Learned estimates of DFT results (not calculations).

We ran ML-r2SCAN with HSE06 band edges on the Si(111)/Fe3Si interface, with N segregation (remark: this method failed a lab check) and found that its electron barrier is 0.5 eV. We ran ML-r2SCAN with HSE06 band edges on the AlGaN2(10-10)/Ag interface (remark: this method failed a lab check) and found that its electron barrier is 2.2 eV.